# Properties predicted by machine learning for materials that may not exist (not calculations)

Compound	Space group	System	Theory	E_mig [eV]
Ba₃Hf₂O₇	I4/mmm	Ba vacancy (V_Ba) diffusion, ion charge: 2, path: the easiest	ML-r²SCAN on a learned potential's paths	2.06
LiDySe₂	R-3m	Li interstitial migration, ion charge: 2, path: the easiest	ML-r²SCAN+rVV10 on a learned potential's paths	0.49
Ca₃Pt₂	R-3	Ca vacancy (V_Ca) diffusion, path: the easiest	ML-r²SCAN on a learned potential's paths	0.64
Sn₃SiO₄(PO₄)₂	P1	O interstitial migration, path: the easiest	ML-r²SCAN on a learned potential's paths	1.09
ordered MgTe₀.₆Se₀.₄	I-4m2	Te vacancy (V_Te) diffusion, ion charge: 1, path: the easiest	ML-HSE06 on a learned potential's paths	1.30
CdSiP2	I-42d	Cd migration by the interstitial mechanism, charge: 2, path: the easiest	ML-HSE06 on a learned potential's paths	0.18
fcc osmium	-	Os vacancy (V_Os) diffusion, path: the easiest	ML-r²SCAN on a learned potential's paths	2.67
La₄Tm₂S₆O₃	P-1	O vacancy (V_O) diffusion, ion charge: -2, path: the easiest	ML-r²SCAN on a learned potential's paths	1.30
SnBiPSe	R3m	Se vacancy (V_Se) diffusion, ion charge: -2, path: the easiest	ML-r²SCAN+rVV10 on a learned potential's paths	1.36
Cs2PdO2	P-42m	O migration by the vacancy mechanism, charge: -2, path: the easiest	ML-HSE06 on a learned potential's paths	0.93
LiSSi2O6	C2/c	Li migration by the vacancy mechanism, charge: 1, path: the easiest	ML-HSE06 on a learned potential's paths	1.10
NiZrO₃	Amm2	O vacancy (V_O) diffusion, ion charge: -2, path: the easiest	ML-r²SCAN on a learned potential's paths	0.69
Ag₂CdSnS₄	I-42m	Ag vacancy (V_Ag) diffusion, ion charge: 1, path: the easiest	ML-r²SCAN on a learned potential's paths	0.65
Ca₃Sc₃Ni₈B₆Mo	P6/mmm	B vacancy (V_B) diffusion, path: the easiest	ML-r²SCAN on a learned potential's paths	2.26
Ba₄PtSe₆	R-3c	Ba vacancy (V_Ba) diffusion, ion charge: 2, path: the easiest	ML-r²SCAN on a learned potential's paths	1.11
Sr₃Sn₂O₇	Cmcm	O interstitial migration, path: the easiest	ML-r²SCAN on a learned potential's paths	1.26